A fitted model's guesses for possibly hypothetical materials.

When bilayer CuTe2Br is calculated with ML-r2SCAN+rVV10 (remark: this method failed a lab check), the work of separation is 0.314 J/m².

We ran ML-r2SCAN+U+rVV10 on CsMg3Ge4HO12 [P-1] and found that its bulk modulus is 60 GPa.

When HgZn7In16O32 [P-43m] is calculated with ML-r2SCAN meta-GGA (remark: without LO-TO splitting), the top optical phonon is 615 cm⁻¹.

When Rb2CdBr2Cl2 [P-6m2] is calculated with ML-r2SCAN+rVV10, the hole mass is 3.3 m_e.

When Tl(0001) on Si-ended W5Si3(110) (W5Si3 structure) is calculated with ML-r2SCAN+rVV10 (remark: this method failed a lab check), the work of separation is 1.20 J/m².

When MnBeZnSi12Ni6 [P-3m1] is calculated with ML-r2SCAN meta-GGA, the shear modulus is 69 GPa.

We ran ML-r2SCAN+rVV10 on trigonal Tm2O2S (0001) on top of hexagonal MnBi (10-10) (remark: this method failed a lab check) and found that its work of separation is 0.36 J/m².

When Ca3BaTe4 [Cmmm] is calculated with ML-DD-r2SCANH with spin-orbit coupling, the estimated band gap is 2.56 eV.